{"formula": "As₅ISe₇", "sg": "Cm, #8", "xc": "ML-r²SCAN+rVV10 shifted to the HSE06 gap", "direct absorption at 589 nm [per μm]": 19}
{"formula": "Ba₂GaSe₅Tb", "sg": "Cmc2₁, #36", "xc": "ML-r²SCAN+rVV10 shifted to the HSE06 gap", "direct absorption at 589 nm [per μm]": 1}